ScPd2Ga/diamond (110) by ML-r2SCAN with HSE06 band edges (remark: this method failed a lab check) -> φBn 4.26 eV
La3Sn7 on diamond(001) by ML-r2SCAN with HSE06 band edges (remark: this method failed a lab check) -> φBn 4.43 eV
YIr/ZnSe (001) by ML-r2SCAN with HSE06 band edges (remark: this method failed a lab check) -> φBn 0.60 eV
Fe on 6H-SiC(0001) by ML-r2SCAN with HSE06 band edges (remark: this method failed a lab check) -> φBn 1.11 eV
Au5Sn/InAs (110) by ML-r2SCAN with HSE06 band edges (remark: this method failed a lab check) -> φBn -0.28 eV
NbPtSi/ZnTe (001) by ML-r2SCAN with HSE06 band edges (remark: this method failed a lab check) -> φBn 1.43 eV
YCu5/Ga2AsSb (001) by ML-r2SCAN with HSE06 band edges (remark: this method failed a lab check) -> φBn -0.10 eV
YH2/GaN (000-1) by ML-r2SCAN with HSE06 band edges (remark: this method failed a lab check) -> φBn 0.60 eV
VNi2/Si (100) by ML-r2SCAN with HSE06 band edges (remark: this method failed a lab check) -> φBn 0.55 eV
MoAl5 on Ga2AsP(001) by ML-r2SCAN with HSE06 band edges (remark: this method failed a lab check) -> φBn 0.94 eV
V2Ga5 on Si(111), with segregated Ag by ML-r2SCAN with HSE06 band edges (remark: this method failed a lab check) -> φBn 0.60 eV
YGa2 on H-terminated diamond(110) by ML-r2SCAN with HSE06 band edges (remark: this method failed a lab check) -> φBn 4.45 eV
V5Si3/InGaP2 (110) by ML-r2SCAN with HSE06 band edges (remark: this method failed a lab check) -> φBn 0.75 eV
YRh2/Ga2AsSb (001) by ML-r2SCAN with HSE06 band edges (remark: this method failed a lab check) -> φBn -0.08 eV
ScSi/ZnO (10-10) by ML-r2SCAN with HSE06 band edges (remark: this method failed a lab check) -> φBn -0.28 eV
LaTe on InP(001) by ML-r2SCAN with HSE06 band edges (remark: this method failed a lab check) -> φBn 0.21 eV
ZrIr3 on CdTe(110) by ML-r2SCAN with HSE06 band edges (remark: this method failed a lab check) -> φBn 0.08 eV
Ti2AlN/SiGe (100) by ML-r2SCAN with HSE06 band edges (remark: this method failed a lab check) -> φBn 0.56 eV
CuS2/AlN (0001) by ML-r2SCAN with HSE06 band edges (remark: this method failed a lab check) -> φBn 2.57 eV
IrO2/AlN (10-10) by ML-r2SCAN with HSE06 band edges (remark: this method failed a lab check) -> φBn 3.71 eV
PdGa5 on AlGaN2(000-1) by ML-r2SCAN with HSE06 band edges (remark: this method failed a lab check) -> φBn 2.06 eV
Rh/AlGaN2 (000-1) by ML-r2SCAN with HSE06 band edges (remark: this method failed a lab check) -> φBn 2.16 eV
ScNiSi/ZnO (0001) by ML-r2SCAN with HSE06 band edges (remark: this method failed a lab check) -> φBn -0.70 eV
Fe/ZnO (10-10) by ML-r2SCAN with HSE06 band edges (remark: this method failed a lab check) -> φBn 0.04 eV